- KNa2Ni2O4 (P21/c): ML-r²SCAN+rVV10 shear modulus 26 GPa
- Ba6B2TeO12 (Fmmm): ML-r²SCAN+rVV10 shear modulus 35 GPa